Values estimated by a neural network for real and hypothetical materials

According to ML-r²SCAN, Ba3O9Pt2Zr (No. 194) (at 300 kelvin) has a phonon thermal conductivity of the isotopically pure crystal of 4 W/m·K. According to ML-r²SCAN, AgBC4N4 (No. 215) (at 300 kelvin) has a phonon thermal conductivity of the isotopically pure crystal of 1.4 W/m·K. According to ML-r²SCAN, N2SrZr (No. 166) (at 300 kelvin) has a phonon thermal conductivity of the isotopically pure crystal of 5 W/m·K. At the ML-r²SCAN level, HoO4Y (No. 8) shows a κL (avg., isotopically pure, 300 K, r2SCAN-BTE) of 15 W/m·K. According to ML-r2SCAN+U, AlCrFe2O6 (No. 146) (at 300 kelvin) has a phonon thermal conductivity of the isotopically pure crystal of 16 W/m·K. At the ML-r²SCAN level, MoO7RhTa (No. 18) (at 300 kelvin) shows a phonon thermal conductivity of the isotopically pure crystal of 6 W/m·K. According to ML-r²SCAN, BaO6PdSc2 (No. 139) (at 300 kelvin) has a phonon thermal conductivity of the isotopically pure crystal of 6 W/m·K. At the ML-r²SCAN level, Cs3GaO3 (No. 12) (at 300 kelvin) shows a phonon thermal conductivity of the isotopically pure crystal of 0.7 W/m·K. According to ML-r²SCAN, CaCs5Se8V2 (No. 12) (temperature: 300) has a κL (avg., isotopically pure, 300 K, r2SCAN-BTE) of 0.3 W/m·K. At the ML-r²SCAN level, MgWSiO6 (P312) (at 300 K) shows a phonon thermal conductivity of the isotopically pure crystal of 8 W/m·K. According to ML-r²SCAN, InNO (No. 139) (at 300 kelvin) has a phonon thermal conductivity of the isotopically pure crystal of 12 W/m·K. At the ML-r²SCAN level, Li2MnS4Si (No. 33) (at 300 kelvin) shows a phonon thermal conductivity of the isotopically pure crystal of 6 W/m·K.